Estimated by a model fitted to DFT

1. hexagonal FeSn(20-21) grown on orthorhombic Ru5Si3(010): surrogate r2SCAN+rVV10 ideal work of separation 2.8 J/m²
2. cubic V(110) grown on cubic Nb3Te(110): surrogate r2SCAN+rVV10 ideal work of separation 4.9 J/m²
3. cubic ErNiSb(110) grown on tetragonal MgH2(110): surrogate r2SCAN+rVV10 ideal work of separation 1.2 J/m²
4. cubic CdTe(100) grown on tetragonal PrOCl(001): surrogate r2SCAN+rVV10 ideal work of separation 0.2 J/m²
5. In(101) in contact with Si-terminated A15-type Mo3Si(110): surrogate r2SCAN+rVV10 (remark: this method has passed no lab check, and failed one on pairs that react) ideal work of separation 1.5 J/m²
6. hexagonal Ti5Si3(10-11) grown on hexagonal HfB2(10-11): surrogate r2SCAN+rVV10 ideal work of separation 3.7 J/m²
7. orthorhombic Co2Si(100) grown on rhombohedral KPrO2(10-14): surrogate r2SCAN+rVV10 (remark: this method failed a lab check: work of separation) ideal work of separation 1.5 J/m²
8. R32 Ni3S2(10-11) on Fm-3m HfN(100): surrogate r2SCAN+rVV10 ideal work of separation 2.1 J/m²
9. orthorhombic SrSnO3(001) grown on monoclinic Pb2O3(100): surrogate r2SCAN+rVV10 ideal work of separation 1 J/m²
10. tetragonal In(001) grown on tetragonal TaTe4(110): surrogate r2SCAN+rVV10 ideal work of separation 0.6 J/m²
11. cubic Fe(110) grown on trigonal Ag2F(10-10): surrogate r2SCAN+rVV10 ideal work of separation 2.2 J/m²
12. cubic TlCl(100) grown on orthorhombic La3TaO7(100): surrogate r2SCAN+rVV10 ideal work of separation 1.1 J/m²
13. orthorhombic SrSn(001) grown on orthorhombic TiGe2(111): surrogate r2SCAN+rVV10 ideal work of separation 1.3 J/m²
14. Pm-3m PdCu3(110) on Fm-3m CaF2(111): surrogate r2SCAN+rVV10 (remark: this method failed a lab check: work of separation) ideal work of separation 0.5 J/m²
15. tetragonal NbP(101) grown on tetragonal Ba2TiSi2O8(110): surrogate r2SCAN+rVV10 (remark: this method failed a lab check: work of separation) ideal work of separation 1.6 J/m²
16. P42/mnm MoO2(101) on P63/mmc NiSb(10-10): surrogate r2SCAN+rVV10 ideal work of separation 1.2 J/m²